Predictions of a model fitted to DFT for known or invented materials (not simulated directly)

## GaSb0.875As0.125/AlP0.1875As0.8125 heterostructure, strained to Al0.0625Ga0.9375As (001)
ML-HSE06 + spin-orbit coupling results
remark: this method failed a lab check
hole barrier from the first layer into the second layer: 1.72 eV

## In-Fe-Ir compound InFe8Ir3 (space group Pmmm, #47)
ML-r2SCAN results
modulus of elasticity in shear: 77 GPa

## amorphous Hf61Cu32Lu7 oxide
ML-r2SCAN+rVV10 results
remark: a learned potential made the glass
Young's modulus E: 128 GPa

## Sr5Sb2O2 (101) (space group P4/mmm, #123)
ML-r2SCAN+rVV10 results
γ_surf: 0.82 J m⁻²

## Li2PdSn (space group F-43m), (110) surface
ML-r2SCAN results
γ_surf: 0.88 J m⁻²

## barium copper antimonide (BaCuSb) (space group P63/mmc, #194), (0001)-oriented surface
ML-r2SCAN+rVV10 results
work function Φ: 1.56 eV

## Fm-3m lithium oxide (111)/P21/c lanthanum oxyorthosilicate (100) stack
ML-r2SCAN+rVV10 with HSE06 band edges results
hole barrier from the film into the substrate: 0.81 eV

## ZnBeTe2 (space group Pna21), interstitial Te, in the growth that favours it most
ML-r2SCAN with HSE06 band edges results
remark: further charges may be stable
E_form (EF at midgap): 3.14 eV

## Sc-Os-Pt-Al compound ScOsPtAl (space group F-43m, #216)
ML-r2SCAN results
plasma frequency ωp: 2.18 eV

## NbPtSi contact on β-Ga2O3(-201)
ML-r2SCAN results
interfacial energy γ: 0.48 J m⁻²

## RbB4CN3 (space group Pmma, #51), Rb vacancy hopping, ion charge: 2, path: the easiest
ML-HSE06 on a learned potential's paths results
Em: 0.75 eV

## Bi2OSe2 (131) (space group C2/m, #12)
ML-r2SCAN+D4 results
E_vac − E_VBM: 5.19 eV